Approximate values: calculated results with some random noise added.

The approximate r2SCAN+rVV10 with HSE06 band edges result for the conduction offset (film less substrate) of the orthorhombic GeSe(100)/orthorhombic ScAlN2(100) [wurtzite (11-20)] heterojunction is -0.48 eV.
Based on approximate r2SCAN+rVV10 with HSE06 band edges, the conduction offset (film less substrate) for the trigonal AlPO4(10-10)/trigonal GeO2(10-10) heterojunction is estimated at 0.79 eV.
System: Fd-3m CoAl2O4(100) on Fd-3m Co3O4(100); functional: approximate r2SCAN+rVV10 with HSE06 band edges; conduction offset (film less substrate): 2.32 eV.
According to approximate r2SCAN+rVV10 with HSE06 band edges, the conduction offset (film less substrate) for R-3c ScBO3(10-14) on P41212 SiO2(001) equals about -0.6 eV.
The approximate r2SCAN+rVV10 with HSE06 band edges functional places the conduction offset (film less substrate) for the tetragonal InGaSb2(100) [zincblende (110)]/cubic MgSc2S4(110) heterojunction at about 0.1 eV.
